Calculated results with some random noise added

{"compound": "ZnO", "space_group": "P63mc", "system": "C_i with charge +2, wurtzite", "method": "approximate r2SCAN", "migration barrier (within the (0 0 1) plane) [eV]": 1.12}
{"compound": "WSe2", "space_group": "P63/mmc", "system": "Si migration by the interstitial mechanism, bulk 2H, charge +2", "method": "approximate r2SCAN", "activation energy for migration (within the (0 0 1) plane) [eV]": 0.94}